Estimated by a model fitted to DFT

| crystal | space group | case | functional | remark | result |
|---|---|---|---|---|---|
| rhombohedral LaAlO3 | - | Cu at an interstitial site neighboring Mn at an interstitial site (Cu(i)–Mn(i)) | ML-estimated hybrid DFT (HSE06) | shallow levels aren't counted | transition level above valence band (+2/+1) 3.51 eV |
| alpha-quartz SiO2 | P3_221 | Li at an interstitial site neighboring Li at an interstitial site (Li(i)–Li(i)) | estimated hybrid DFT (HSE06) | shallow levels aren't counted | transition level above valence band (+2/0) 4.97 eV |
| zinc-blende Si0.5Ge0.5 | - | Au substitutional on Si neighboring Fe at an interstitial site (Au(Si)–Fe(i)), ordered mixed crystal | ML-estimated hybrid DFT (HSE06) | shallow levels aren't counted | transition level above valence band (0/-1) 0.54 eV |
| MgO | - | Al substitutional on Mg neighboring Mn at an interstitial site (Al(Mg)–Mn(i)) | estimated hybrid DFT (HSE06) | shallow levels aren't counted | transition level above valence band (+3/+2) 2.66 eV |
| wurtzite BeO | P6_3mc | Ba substitutional on Be neighboring H at an interstitial site (Ba(Be)–H(i)) | ML-estimated hybrid DFT (HSE06) | shallow levels aren't counted | transition level above valence band (-1/-3) 9.17 eV |
| ZnO | - | As substitutional on O neighboring a C substitutional on O (AsO–CO) | surrogate hybrid DFT (HSE06) | shallow levels aren't counted | transition level above valence band (+1/0) 1.55 eV |
| AlN | - | Li substitutional on Al neighboring C at an interstitial site (Li(Al)–C(i)) | ML-estimated hybrid DFT (HSE06) | shallow levels aren't counted | transition level above valence band (0/-1) 3.07 eV |
| C-type Y2O3 | - | B substitutional on Y neighboring a Ga substitutional on Y (BY–GaY) | ML-hybrid DFT (HSE06) | shallow levels aren't counted | transition level above valence band (+2/+1) 0.77 eV |